Surrogate-model predictions

At the ML-r²SCAN+rVV10 level, IrGe4(10-11) [P3_121] on HfPdSn(100) [F-43m] (remark: this method failed a lab check: work of separation) shows a work of separation of 2.07 J/m². According to ML-r²SCAN+rVV10, Pd2B(110) [Pnnm] on Ti(10-11) [P6_3/mmc] has a work of separation of 4.01 J/m². At the ML-r²SCAN+rVV10 level, NbIr3(110) [Pm-3m] on BiO2(100) [C2/c] (remark: this method failed a lab check: work of separation) shows a work of separation of 3.33 J/m². According to ML-r²SCAN+rVV10, Gd2BiO2(101) [I4/mmm] on LaGa2(0001) [P6/mmm] has a work of separation of 2 J/m². According to ML-r²SCAN+rVV10, ZnGa2O4(100) [Fd-3m] on AlInAs2(001) [P-4m2] [zincblende (100)] has a work of separation of 1.54 J/m². According to ML-r²SCAN+rVV10, I4/mcm Fe2B(001) on Fm-3m K2PtCl6(100) (remark: this method failed a lab check: work of separation) has a work of separation of 0.44 J/m². According to ML-r²SCAN+rVV10, the CoAl(110)/TaN-terminated tungsten carbide-type TaN(10−11) interface (remark: this method has passed no lab check, and failed one on pairs that react) has a work of separation of 3.42 J/m². According to ML-r²SCAN+rVV10, R-3m HgIn(01-12) on P42/nmc ZrO2(101) (remark: this method failed a lab check: work of separation) has a work of separation of 0.5 J/m².